Estimated by a model fitted to DFT

P-3m1 Ho2O2Se(0001) on P63/mmc BN(0001) / estimated r2SCAN+rVV10 / work of separation: 0.3 J m⁻²